These calculated values have been blurred a little, so none is exact

| compound | case | functional | remark | result |
|---|---|---|---|---|
| θ-Al2O3 | first-neighbour pair formed by a vacancy on the Al sublattice and a single Si atom replacing Al | approximate HSE06 | v_Al(-3) may not be converged | binding energy of the complex formed via Si_Al(+1) + v_Al(-3) → Si_Al–v_Al(-2) 1.74 eV |
| 4H-SiC | Mg_Si-P_Si complex | approximate HSE06 | - | distance of the +1/0 level below the conduction band 3.17 eV |